* LaSrRbF6 (P-6): ML-PBE0 estimated band gap Eg 10.0 eV
* YBaIO6 (P312): ML-HSE06 hybrid DFT estimated band gap Eg 4.3 eV
* ZnAl4O7 (Fdd2): ML-HSE06 hybrid DFT estimated band gap Eg 5.5 eV
* BiCo3CrZr3O15 (R-3m): ML-HSE06 hybrid DFT estimated band gap Eg 1.5 eV
* Ni3CuNdCsAs4 (R3m): ML-HSE06 hybrid DFT (remark: 4f levels left out) estimated band gap Eg 0.0 eV
* In3Se2S2 (R-3m): ML-HSE06 hybrid DFT estimated band gap Eg 0.0 eV
* BeLiRbH4 (P63): ML-HSE06 hybrid DFT estimated band gap Eg 5.9 eV
* CuGeBi2MoO7 (Cc): ML-HSE06 hybrid DFT estimated band gap Eg 1.2 eV
* Ac2LiRbO4 (Cmcm): ML-HSE06 hybrid DFT estimated band gap Eg 4.4 eV
* K2Ba2O3 (R-3m): ML-HSE06 hybrid DFT estimated band gap Eg 3.4 eV
* TcPbLi2Cl8 (P-1): ML-HSE06 hybrid DFT estimated band gap Eg 2.7 eV
* Cu3SiO5 (Pc): ML-DD-r2SCANH estimated band gap Eg 3.1 eV
* Pd4O3F9 (P1): ML-HSE06 hybrid DFT estimated band gap Eg 1.1 eV
* K2SrTmAs2 (P-4m2): ML-HSE06 hybrid DFT (remark: 4f levels left out) estimated band gap Eg 0.0 eV
* Al2NaCsTe2S2 (C2/c): ML-HSE06 hybrid DFT estimated band gap Eg 3.4 eV
* GaCa3SbO7 (I4mm): ML-HSE06 hybrid DFT estimated band gap Eg 3.1 eV
* CeY2Cs2Se6 (C2/m): ML-HSE06 hybrid DFT estimated band gap Eg 2.0 eV
* MnGdCsSe3 (Cmcm): ML-HSE06 hybrid DFT estimated band gap Eg 3.0 eV
* Si18S35 (P63/m): ML-HSE06 hybrid DFT estimated band gap Eg 3.1 eV
* Cd2MgSb2 (I41/acd): ML-DD-r2SCANH with spin-orbit coupling estimated band gap Eg 0.5 eV
* Hf3Tl2GeCl10 (P-1): ML-DD-r2SCANH with spin-orbit coupling estimated band gap Eg 2.5 eV
* NASICON sodium titanium phosphate: ML-HSE06 hybrid DFT estimated band gap Eg 4.4 eV
* TaAlPbCaO6 (R3): ML-HSE06 hybrid DFT estimated band gap Eg 4.6 eV
* ScLiTe2 (R-3m): ML-DD-r2SCANH with spin-orbit coupling estimated band gap Eg 1.2 eV